Properties predicted by machine learning for real and hypothetical materials

We ran ML-r2SCAN+rVV10 shifted to the HSE06 gap on CsGdSe₄ (P4/nbm) and found that its Abbe number is 8.8. We ran ML-r2SCAN+rVV10 shifted to the HSE06 gap on Hg₃ThCl₇ (Cm) and found that its Abbe number is 15.5. We ran ML-r2SCAN+U shifted to the HSE06 gap on Cs₂UCl₆ (P-3m1) and found that its Abbe number is 37.8. When KSc₃O₄I₂ (Amm2) is calculated with ML-r2SCAN shifted to the HSE06 gap, the Abbe number is 22.6.